Estimates, from a fitted model

Columns: ML-estimated thermal conductivity [W/(m K)]; ML-estimated shear modulus [GPa]; ML-estimated formation enthalpy [eV atom⁻¹]; ML-estimated modulus of compression [GPa]; ML-estimated average atomic volume [Å³]
AgC = 18.4 29.9 0.62 73 15.62
Mg$_8$SiSn$_3$ = 3.84 36.6 -0.26 44.9 24.6
YPdPb = 12.7 39.7 -0.80 92 22.3
Cu$_{1.5}$Al$_{0.5}$Se$_{1.9}$ = 7.7 19.5 -0.50 68 20.8
La5Mo4 = 2.24 19.3 0.04 55 26.3
NaGdTe$_2$ = 1.42 18.0 -1.50 30.4 32.0
GdFe$_4$As$_{12}$ = 3.26 88 -0.38 123 16.81
Mg$_2$BGa$_3$ = 34.6 35.6 -0.15 71 16.58
NaSrF$_3$ = 2.86 30.0 -3.70 55 14.97
ZnZrN2 = 7.4 88 -1.17 174 12.35
RbPrO$_2$ = 2.57 41.1 -2.86 75 18.94
SrFe3NiSb12 = 1.37 47.0 -0.20 84 23.0
Tb$_2$Yb$_2$Lu$_2$Si$_6$O$_{21}$ = 4.21 67 -3.54 153 12.67
GdAs$_{12}$Rh$_4$ (#204) = 3.96 68 -0.55 129 18.42
AlNiSb = 34.9 53 -0.44 104 17.49
Mg$_3$P$_3$Sm = 3.56 41.7 -1.06 62 21.9
Nd$_3$Y$_5$O$_{12}$ = 4.26 63 -3.86 145 15.28
HoRhO$_3$ = 4.55 84 -2.51 200 11.29
Ta$_2$PdS$_{5.94}$Se$_{0.06}$ = 13.0 26.5 -0.91 49.4 19.33
CsSeF$_5$ = 0.64 6.0 -2.19 11.2 19.15
Cd$_{0.41}$Ca$_{0.59}$O = 4.67 64 -2.48 122 13.41
Ca$_{1.008}$Mg$_{0.984}$Fe$_{0.0015}$Al$_{0.0035}$Mn$_{0.003}$C$_2$O$_6$ = 5.8 47.1 -2.40 98 10.60
Ho2Pd2O7 = 4.85 91 -2.16 205 11.64
Ge$_{0.85}$Sn$_{0.15}$ = 5.2 42.1 0.02 71 24.1
V2CuTe4 = 1.37 22.8 -0.40 56 23.1
NP$_2$ = 33.4 40.7 -0.04 45.8 14.97
Zn4TiO6 = 4.49 56 -2.20 147 11.19
Bi$_7$SbS$_{12}$ = 0.70 18.8 -0.31 36.1 25.0
Mg$_2$Ge$_3$O$_8$ = 6.1 76 -2.38 161 10.37
InO = 21.2 28.6 -1.59 93 17.51